Estimated by a model fitted to DFT

Formula	Space group	System	Method	Result
β-Si3N4	-	arsenic replacing a nitrogen atom next to a calcium atom occupying a silicon site	ML-estimated HSE06	complex binding energy for total charge -1 1.4 eV
monoclinic HfO2	P21/c	one O atom in an interstitial position with Al at a site normally held by Hf as its nearest neighbour	estimated HSE06	association energy for Al_Hf(-1) + O_i(0) → Al_Hf–O_i(-1) 0.63 eV
β-Ga2O3	-	Sb_Ga-Zn_Ga complex	ML-HSE06	binding energy of the +1 complex 0.95 eV
HfZrO4	Pc	Ca on Hf's site next to Ga on Hf's site, an ordered alloy	ML-HSE06	energy released by the reaction Ca_Hf(0) + Ga_Hf(0) → Ca_Hf–Ga_Hf(0) 0.98 eV